Estimates, from a fitted model

Columns: ML-estimated modulus of compression [GPa]; ML-estimated melting temperature [kelvin]
BW3 is 360 2893
As1.8P0.2S3 is 15 597
SiAs2Be is 90 1697
PrCoSe3 is 71 1390
Al2GeO5 is 160 1983
Gd2MoTe3O12 is 70 1252
Nb0.1Zr0.9B2 (niobium zirconium boride) is 240 3385
Zn0.61Cd0.39WO4 (zinc cadmium tungsten oxide) is 140 1412
Ta0.9V0.1C0.994 (tantalum vanadium carbide) is 340 3589
Pd2W3N (palladium tungsten nitride) is 350 1966
Hf-Sr-Ni-Ti compound HfSrNiTi is 53 1199
GdCo2S2Cl5 is 29 836
Sn0.8C0.2H4 is 6.4 189
YGaTe (yttrium gallium telluride) is 51 1583
Co(BrO3)2 is 24 583
hexagonal H2C2Se (space group P6_3/mmc) is 9 454
Ba2CO4 is 60 1633
ZrTaInC (zirconium tantalum indium carbide) is 170 2293
MgFe2Si2O7 is 140 1564
hexagonal Ca-Cd compound CaCd2 (space group P6_3/mmc) is 41 980
Na2Ce(VO4)2 is 61 1253
DyHo3Se6 (dysprosium holmium selenide) is 69 1831
Ti0.4Co0.6 is 180 1499
K3CaY3Mo7O28 is 64 1423